Machine-learning estimates, not calculations

## GdGaO3(100) covered by triclinic HfZrO4(001) [baddeleyite (001)]
ML-r²SCAN+rVV10 results
ideal work of separation: 2.29 J/m^2

## AlN(10-10) covered by CoSn2(101)
ML-r²SCAN+rVV10 results
remark: this method failed a lab check: work of separation
ideal work of separation: 1.43 J/m^2

## SrCuAs(10-10) covered by InGaSb2(001) [zincblende (100)]
ML-r²SCAN+rVV10 results
ideal work of separation: 1.02 J/m^2

## Y2BiO2(001) covered by Mo2C(010)
ML-r²SCAN+rVV10 results
ideal work of separation: 2.72 J/m^2

## HfRu(110) covered by CoSi2(110)
ML-r²SCAN+rVV10 results
ideal work of separation: 4.12 J/m^2

## GeF2(101) covered by tetragonal HfO2(100)
ML-r²SCAN+rVV10 results
ideal work of separation: 1.47 J/m^2

## YbIn(111) covered by CoGa(111)
ML-r²SCAN+rVV10 results
ideal work of separation: 2.96 J/m^2

## Y(0001) in contact with wurtzite-type AlN(11−20)
ML-r²SCAN+rVV10 results
remark: this method failed its lab check
ideal work of separation: 2.38 J/m^2

## Cs2O(0001) covered by VB2(10-12)
ML-r²SCAN+rVV10 results
remark: this method failed a lab check: work of separation
ideal work of separation: 0.67 J/m^2

## I4/mcm Ba3SiO5(001) on Pa-3 MgTe2(100)
ML-r²SCAN+rVV10 results
ideal work of separation: 0.97 J/m^2

## Nb(100) covered by ScGe2(021)
ML-r²SCAN+rVV10 results
ideal work of separation: 3.76 J/m^2

## La2O2Se(01-11) covered by Ba2ZnN2(001)
ML-r²SCAN+rVV10 results
ideal work of separation: 0.81 J/m^2

## I4/mmm Na2HgO2(001) on F-43m BeTe(110)
ML-r²SCAN+rVV10 results
ideal work of separation: 0.24 J/m^2

## WC(11-20) covered by VN(100)
ML-r²SCAN+rVV10 results
ideal work of separation: 3.54 J/m^2

## PtS(101) covered by cubic GaN(110)
ML-r²SCAN+rVV10 results
ideal work of separation: 1.12 J/m^2

## AgLaOS(001) covered by TiPtGe(110)
ML-r²SCAN+rVV10 results
ideal work of separation: 2.26 J/m^2